Surrogate-model predictions

## Ti3AlN(110) (Pm-3m) grown on praseodymium oxyselenide (01-11) (P-3m1)
estimated r²SCAN+rVV10 results
remark: this method failed a lab check: work of separation
work of separation: 2.2 J/m²

## YbHg(110) (Pm-3m) grown on Zr2Ni(211) (I4/mcm)
estimated r²SCAN+rVV10 results
work of separation: 2.41 J/m²

## tungsten ditelluride (001) (Pmn21) grown on SrBi2O4(100) (C2/m)
estimated r²SCAN+rVV10 results
remark: this method failed a lab check: work of separation
work of separation: 0.27 J/m²

## HfSiS(001) (P4/nmm) grown on zirconium silicon sulfide (001) (P4/nmm)
estimated r²SCAN+rVV10 results
work of separation: 1.26 J/m²

## tungsten mononitride (10-10) (P-6m2) grown on gadolinium antimonide (100) (Fm-3m)
estimated r²SCAN+rVV10 results
work of separation: 1.66 J/m²

## lanthanum scandate (100) (Pnma) grown on boron arsenide (110) (F-43m)
estimated r²SCAN+rVV10 results
work of separation: 1.29 J/m²

## tetrapalladium sulfide (001) (P-421c) grown on iron(111) (Im-3m)
estimated r²SCAN+rVV10 results
work of separation: 3.85 J/m²

## Co2MnSi(111) (Fm-3m) grown on strontium molybdate (112) (I41/a)
estimated r²SCAN+rVV10 results
remark: this method failed a lab check: work of separation
work of separation: 1.39 J/m²

## nickel antimonide (10-11) (P63/mmc) grown on cesium dichloroiodide (01-12) (R-3m)
estimated r²SCAN+rVV10 results
remark: this method failed a lab check: work of separation
work of separation: 1.11 J/m²

## germanium(110) (Fd-3m) grown on copper indium diselenide (110) (I-42d)
estimated r²SCAN+rVV10 results
work of separation: 1.55 J/m²

## titanium aluminum carbide 312 (0001) (P63/mmc) grown on tetrairon nitride (110) (Pm-3m)
estimated r²SCAN+rVV10 results
work of separation: 4.38 J/m²

## ruthenium diboride (001) (Pmmn) grown on iridium monosilicide (010) (Pnma)
estimated r²SCAN+rVV10 results
work of separation: 3.64 J/m²

## tantalum disilicide (10-10) (P6422) grown on FeCo(110) (Pm-3m)
estimated r²SCAN+rVV10 results
work of separation: 3.98 J/m²

## titanium monosilicide (001) (Pnma) grown on cobalt disilicide (111) (Fm-3m)
estimated r²SCAN+rVV10 results
work of separation: 3.57 J/m²

## Sb2Te(0001) (P-3m1) grown on bismuth iridate (111) (Fd-3m)
estimated r²SCAN+rVV10 results
work of separation: 0.89 J/m²

## hafnium oxide (10-1) (P21/c) grown on CaCd2P2(10-11) (P-3m1)
estimated r²SCAN+rVV10 results
work of separation: 0.98 J/m²

## P63/mmc Cd(0001) on Pm-3m Sc3InN(100)
estimated r²SCAN+rVV10 results
work of separation: 1.65 J/m²

## K2HgO2(001) (I4/mmm) grown on hafnium oxide (001) (P42/nmc)
estimated r²SCAN+rVV10 results
work of separation: 0.32 J/m²

## Hf3Ge(100) (P42/n) grown on germanium selenide (001) (Pnma)
estimated r²SCAN+rVV10 results
remark: this method failed a lab check: work of separation
work of separation: 2.75 J/m²

## alumina(01-12) (R-3c) grown on nickel titanate (10-11) (R-3)
estimated r²SCAN+rVV10 results
work of separation: 1.64 J/m²

## osmium dioxide (101) with a niobium(110) overlayer
estimated r²SCAN+rVV10 results
remark: this method has passed no lab check, and failed one on pairs that react
work of separation: 4.6 J/m²

## P21212 Pd7Se4(110) on Pnma MoGe2(001)
estimated r²SCAN+rVV10 results
work of separation: 2.71 J/m²

## I41/amd WB(112) on Cmce Ba2PdF6(100)
estimated r²SCAN+rVV10 results
remark: this method failed a lab check: work of separation
work of separation: 1.64 J/m²

## YGa2(10-11) (P6/mmm) grown on tantalum monoboride (001) (Cmcm)
estimated r²SCAN+rVV10 results
work of separation: 2.98 J/m²